scandium zinc phosphide (Sc6ZnP2) (P-62m) | ML-r²SCAN | formation energy: -0.84 eV/atom
Sb3PSe6 (P-3) | ML-HSE06+D3 | formation energy: -0.15 eV/atom
Ca2SiGeO6 (P-6) | ML-r²SCAN | formation energy: -2.82 eV/atom
TbNiGe (P-4m2) | ML-PBEsol | formation energy: -0.81 eV/atom